Estimates, from a fitted model

For each compound: ML-estimated band gap [electron volts]; ML-estimated bulk modulus B [GPa]; ML-estimated highest phonon frequency [meV]; ML-estimated hardness [GPa]
TmCuS$_{1.4}$Se$_{0.6}$ is 2.20, 71, 40, 3.04
In$_2$Ca$_3$As$_7$P$_3$ is 1.02, 47.1, 45, 3.73
ZnSr$_2$C$_3$ is 1.41, 67, 150, 5.3
Hf$_3$K$_4$Te$_{14}$ is 0.92, 24.9, 25, 1.25
La$_{1.1}$Bi$_{0.9}$S$_3$ is 1.03, 60, 38, 1.69
In$_2$AgS$_3$Cl (Fd-3m) is 2.11, 57, 43, 1.51
Cs$_{0.4}$Li$_{0.6}$SbSe$_2$ is 1.35, 20.4, 38, 0.94
Tb(AgSe)₃ is 1.08, 56, 24, 0.99
Er$_2$Cd$_4$I$_3$ is 1.37, 34.8, 20, 1.23
Li2TiAg2S4 is 2.08, 37.4, 57, 2.31
PrAs0.97P0.03O4 is 5.23, 135, 110, 5.7
Ba₂CoNa₀.₁Ag₁.₉Se₂O₂ is 1.47, 61, 52, 2.55
CaZrO$_{0.1}$S$_{2.9}$ is 2.15, 76, 52, 3.37
ZnBr$_2$O$_6$ is 4.87, 20.8, 110, 2.47
RbSc(WO4)2 is 4.38, 33.9, 120, 4.42
CoRb$_2$C$_2$ is 1.95, 29.8, 210, 2.57
NaBiOTe is 0.83, 39.2, 57, 1.21
Cu$_{1.92}$Mg$_{0.049}$Zn$_{0.931}$Ge$_{0.18}$Si$_{0.85}$Se$_4$ is 1.96, 72, 52, 3.19
Cs$_2$SnBr$_{0.27}$Cl$_{5.73}$ is 4.39, 10.2, 39, 0.70
Ca0.7Cd0.3F2 is 8.57, 87, 48, 1.96
Sb$_{0.5}$Fe$_{1.5}$Te$_3$ is 0.21, 43.1, 31, 2.02
Mn$_{0.3}$Fe$_{0.7}$F$_2$ is 6.14, 95, 64, 2.68
Mn4V0.5Ta1.5O9 is 2.73, 143, 100, 6.7
ZnSrGeS$_4$ is 3.44, 41.8, 54, 2.89